Surrogate-model predictions

Task: estimate the ML-predicted r2SCAN+rVV10 result for Zn(0001) on LiYF4(112) (scheelite structure) (remark: this method failed a lab check: a work of adhesion's change between two substrates).
Answer: work of separation 0.27 J/m²

Task: estimate the ML-predicted r2SCAN+rVV10 result for the YNi₂(111)/MgAl₂Se₄(0001) interface (remark: this method failed a lab check: work of separation).
Answer: work of separation 1.16 J/m²

Task: estimate the ML-predicted r2SCAN+rVV10 result for the cesium(110)/bismuth iridate (110) interface.
Answer: work of separation 1.37 J/m²

Task: estimate the ML-predicted r2SCAN+rVV10 result for Immm V3B4(001) on Fm-3m LaTe(100).
Answer: work of separation 2.22 J/m²

Task: estimate the ML-predicted r2SCAN+rVV10 result for the SrTl(110)/copper(100) interface.
Answer: work of separation 2.02 J/m²

Q: What does ML-predicted r2SCAN+rVV10 give for titanium nitride (001) deposited on TiO2-terminated barium titanate (001) (remark: this method failed a lab check: a work of adhesion's change between two substrates)?
A: The work of separation is 1.8 J/m².

Q: What does ML-predicted r2SCAN+rVV10 give for the YPd₃(100)/CuAl(112̄) interface?
A: The work of separation is 3.63 J/m².

Q: What does ML-predicted r2SCAN+rVV10 give for the dititanium oxide (101̄0)/titanium carbide (100) interface?
A: The work of separation is 4.39 J/m².

Task: estimate the ML-predicted r2SCAN+rVV10 result for the ruthenium(101̄1)/niobium pentoxide (100) interface (remark: this method failed a lab check: work of separation).
Answer: work of separation 1.81 J/m²

Q: What does ML-predicted r2SCAN+rVV10 give for P63/mmc Ti2AlN(0001) on I4/mmm NbPd3(112)?
A: The work of separation is 4.63 J/m².

Task: estimate the ML-predicted r2SCAN+rVV10 result for the manganese aluminum (001)/La₂BiO₂(101) interface.
Answer: work of separation 1.87 J/m²

Q: What does ML-predicted r2SCAN+rVV10 give for the scandium diboride (0001)/chromium monoboride (021) interface?
A: The work of separation is 6.69 J/m².

Q: What does ML-predicted r2SCAN+rVV10 give for P63/mmc WB2(0001) on Fddd Sc2Se3(001) (remark: this method failed a lab check: work of separation)?
A: The work of separation is 1.77 J/m².

Q: What does ML-predicted r2SCAN+rVV10 give for the scandium monoselenide (100)/Ni₃Ge(100) interface?
A: The work of separation is 2.92 J/m².

Task: estimate the ML-predicted r2SCAN+rVV10 result for the Hf₂Te(001)/copper dialuminide (101) interface.
Answer: work of separation 1.26 J/m²

Task: estimate the ML-predicted r2SCAN+rVV10 result for the cobalt distannide (110)/Ti₅Al₂C₃(0001) interface.
Answer: work of separation 3.49 J/m²